{"compound": "KNaGe4N6", "space_group": "Pmc21", "system": "at 300 K", "method": "ML-r2SCAN meta-GGA", "frequency below which heat is carried (90%) [cm-1]": 250}
{"compound": "Er3Ga5O12", "space_group": "Ia-3d", "system": "at 300 K", "method": "ML-r2SCAN meta-GGA", "frequency below which heat is carried (90%) [cm-1]": 124}
{"compound": "PtCuSeO₆", "space_group": "#7", "system": "at 300 K", "method": "ML-r2SCAN meta-GGA", "frequency below which heat is carried (90%) [cm-1]": 169}
{"compound": "La(SO4)Cl", "space_group": "P21/c", "system": "at 300 K", "method": "ML-r2SCAN meta-GGA", "frequency below which heat is carried (90%) [cm-1]": 254}
{"compound": "Ni₂CaTeO₆", "space_group": "#14", "system": "at 300 K", "method": "ML-r²SCAN+U", "frequency below which heat is carried (90%) [cm-1]": 198}
{"compound": "Tl3ScO6", "space_group": "R-3", "system": "at 300 K", "method": "ML-r2SCAN meta-GGA", "frequency below which heat is carried (90%) [cm-1]": 123}
{"compound": "MoY₂O₆", "space_group": "#5", "system": "at 300 K", "method": "ML-r²SCAN+U", "frequency below which heat is carried (90%) [cm-1]": 215}
{"compound": "Mg₂Ra₇N₆", "space_group": "#12", "system": "at 300 K", "method": "ML-r2SCAN meta-GGA", "frequency below which heat is carried (90%) [cm-1]": 192}
{"compound": "C₆H₂₄N₄O₈", "space_group": "#2", "system": "at 300 K", "method": "ML-r2SCAN meta-GGA", "frequency below which heat is carried (90%) [cm-1]": 159}
{"compound": "As₂S₃", "space_group": "#12", "system": "at 300 K", "method": "ML-r²SCAN+rVV10", "frequency below which heat is carried (90%) [cm-1]": 137}
{"compound": "Ta₂BaO₆", "space_group": "#123", "system": "at 300 K", "method": "ML-r2SCAN meta-GGA", "frequency below which heat is carried (90%) [cm-1]": 276}
{"compound": "PdCaTeO₆", "space_group": "#149", "system": "at 300 K", "method": "ML-r2SCAN meta-GGA", "frequency below which heat is carried (90%) [cm-1]": 183}
{"compound": "Ti₂FeK₃O₇", "space_group": "#193", "system": "at 300 K", "method": "ML-r2SCAN meta-GGA", "frequency below which heat is carried (90%) [cm-1]": 339}
{"compound": "NaRbGeO₃", "space_group": "#33", "system": "at 300 K", "method": "ML-r2SCAN meta-GGA", "frequency below which heat is carried (90%) [cm-1]": 297}
{"compound": "PdAg₂Cs₂C₂S₁₂", "space_group": "#146", "system": "at 300 K", "method": "ML-r²SCAN+rVV10", "frequency below which heat is carried (90%) [cm-1]": 68.4}
{"compound": "InTlAs₂S₆", "space_group": "#4", "system": "at 300 K", "method": "ML-r²SCAN+rVV10", "frequency below which heat is carried (90%) [cm-1]": 93}
{"compound": "Ni₂CuTeO₆", "space_group": "#14", "system": "at 300 K", "method": "ML-r²SCAN+U", "frequency below which heat is carried (90%) [cm-1]": 184}
{"compound": "WV₃SrBaO₁₂", "space_group": "#147", "system": "at 300 K", "method": "ML-r²SCAN+U", "frequency below which heat is carried (90%) [cm-1]": 286}
{"compound": "BiCsO₂", "space_group": "#15", "system": "at 300 K", "method": "ML-r2SCAN meta-GGA", "frequency below which heat is carried (90%) [cm-1]": 286}
{"compound": "GaCaCe₃S₇", "space_group": "#173", "system": "at 300 K", "method": "ML-r2SCAN meta-GGA", "frequency below which heat is carried (90%) [cm-1]": 94}
{"compound": "Sr2Cu(VO4)2", "space_group": "C2/m", "system": "at 300 K", "method": "ML-r2SCAN meta-GGA", "frequency below which heat is carried (90%) [cm-1]": 288}
{"compound": "Ag₂CaBaP₂", "space_group": "#164", "system": "at 300 K", "method": "ML-r2SCAN meta-GGA", "frequency below which heat is carried (90%) [cm-1]": 127}
{"compound": "Al₂Si₂CN₃", "space_group": "#148", "system": "at 300 K", "method": "ML-r2SCAN meta-GGA", "frequency below which heat is carried (90%) [cm-1]": 329}
{"compound": "In₂Li₃K₃F₁₂", "space_group": "#230", "system": "at 300 K", "method": "ML-r2SCAN meta-GGA", "frequency below which heat is carried (90%) [cm-1]": 125}